These calculated values have been blurred a little, so none is exact.

Note on the Cd-on-Al or Cd-on-Ga substitutional defect at the interface of AlN on (0001) GaN (2.85×10¹⁴ cm⁻²): dopant energy at the interface relative to that in bulk GaN with approximate r²SCAN is about -0.1 eV.
In the case of the InAs/GaSb(001) heterojunction with an interfacial Cl interstitial (1.33×10¹⁴ cm⁻²), the dopant energy at the interface relative to that in bulk InAs from approximate r²SCAN is about -0.26 eV.
Note that the approximate r²SCAN dopant energy at the interface relative to that in bulk Si₀.₇₅Ge₀.₂₅ for Tl substituting for Ge or Si at the Si/Si₀.₇₅Ge₀.₂₅(001) interface (1.66×10¹⁴ cm⁻²) (remark: the alloy is an ordered stand-in) is 0.00 eV.
Approximate HSE predicts the dopant energy at the interface relative to that in bulk GaAs for the AlAs/GaAs(001) heterojunction with an interfacial Cu interstitial (1.56×10¹⁴ cm⁻²) to be -0.13 eV.
Within approximate r²SCAN, the dopant energy at the interface relative to that in bulk In₀.₅Ga₀.₅P for the Be-on-Ga or Be-on-In substitutional defect at the interface of In₀.₅Ga₀.₅P on (001) GaAs (0.78×10¹⁴ cm⁻²) comes to -0.16 eV.
Approximate r²SCAN dopant energy at the interface relative to that in bulk GaN for Sb_N at the In₀.₂₅Ga₀.₇₅N/GaN(0001) interface (2.85×10¹⁴ cm⁻²): -0.64 eV.
Checked the approximate r²SCAN dopant energy at the interface relative to that in bulk InP for the Si-on-Al or Si-on-In substitutional defect at the interface of In₀.₅Al₀.₅As on (001) InP (0.72×10¹⁴ cm⁻²) and got -0.02 eV.
Question: For S incorporated on Ge or Si sites at the boundary between the Si₀.₇₅Ge₀.₂₅ layer and the underlying Si(110) (1.19×10¹⁴ cm⁻²) (remark: the alloy is an ordered stand-in), what is the dopant energy at the interface relative to that in bulk Si₀.₇₅Ge₀.₂₅ in approximate r²SCAN? Answer: about 0.08 eV.
If you need the segregation energy from bulk Ge for interstitial oxygen at the interface of germanium grown on (001)-oriented Si₀.₂₅Ge₀.₇₅ (0.79×10¹⁴ cm⁻²) (remark: the alloy is an ordered stand-in), approximate r²SCAN gives -1.8 eV.
For Mg incorporated on Ge or Si sites at the boundary between the Si₀.₇₅Ge₀.₂₅ layer and the underlying Si(001) (1.69×10¹⁴ cm⁻²) (remark: the alloy is an ordered stand-in), we find the approximate HSE dopant energy at the interface relative to that in bulk Si₀.₇₅Ge₀.₂₅ to be 0.1 eV.
Estimated dopant energy at the interface relative to that in bulk Si₀.₅Ge₀.₅ for P incorporated on Ge or Si sites at the boundary between the Si₀.₅Ge₀.₅ layer and the underlying Si(110) (1.19×10¹⁴ cm⁻²) (remark: the alloy is an ordered stand-in) (approximate HSE): about -0.03 eV.
In the case of the Cd-on-Al or Cd-on-Ga substitutional defect at the interface of Al₀.₂₅Ga₀.₇₅N on (0001) GaN (2.85×10¹⁴ cm⁻²), the dopant energy at the interface relative to that in bulk GaN from approximate r²SCAN is 0.04 eV.
For the dopant energy at the interface relative to that in bulk GaAs for the Ge-on-Al or Ge-on-Ga substitutional defect at the interface of AlAs on (001) GaAs (1.56×10¹⁴ cm⁻²), the approximate r²SCAN value is about 0.0 eV.
